| Compound | Symmetry | Functional | Remark | Result |
|---|---|---|---|---|
| Ti7Ge | Pm-3, No. 200 | ML-DFT (r2SCAN) | - | intraband plasma frequency 2.23 eV |
| Ga9Ge2SiSnAs5 | C2, No. 5 | ML-DFT (r2SCAN) | - | K0 67 GPa |
| (100) HfLiGeAs surface | P4/nmm, No. 129 | ML-RPBE | - | H adsorption energy (RPBE) -0.44 eV |
| Rb2LiSbCl6 | I4/m, No. 87 | ML-hybrid DFT (HSE06) | - | predicted energy gap 3.76 eV |
| amorphous Hf50Lu35Si15 oxide | - | ML-r2SCAN with HSE06's shift | a learned potential made the glass; this method failed a lab check | predicted optical band gap Eg from the Tauc plot 5.63 eV |
| 45.8La2O3–20.8Al2O3–33.3HfO2 glass (mol%) | - | ML-r2SCAN with HSE06's shift | a learned potential made the glass; this method failed a lab check | predicted optical band gap Eg from the Tauc plot 5.48 eV |
| Nb(110) bonded to Ti-terminated Ti3SiC2(0001) | - | ML-r2SCAN+rVV10 | this method failed a lab check | W_sep 4.49 J/m^2 |
| Li2CaNiS3 | R3m | ML-hybrid DFT (HSE06) | - | ΔHf -1.40 eV atom⁻¹ |